Learned estimates of DFT results for materials that may not exist

Q: What does ML-DFT-r2SCAN give for a ZrSc/SiO₂ gate stack (remark: a learned potential made the glass; this method failed a lab check)?
A: The WF_eff is 3.43 eV.

Task: estimate the ML model of a dielectric-dependent hybrid + SOC result for β-(In₀.₁₂₅Ga₀.₈₇₅)₂O₃/β-(Al₀.₇₅In₀.₂₅)₂O₃ (substrate: β-Al₀.₅In₀.₅GaO₃(010)) (remark: this method failed a lab check).
Answer: ΔEv (first layer relative to the second layer) 0.22 eV

Q: What does ML-DFT-r2SCAN give for phosphorus in aluminum at 450 K?
A: The Gibbs free energy of grain boundary segregation is -0.61 eV.

Task: estimate the ML-r2SCAN+rVV10 result for Zr₁₀Cr₃Sn₃Te₁₆Se₆ (space group R3m).
Answer: ωp 1.26 eV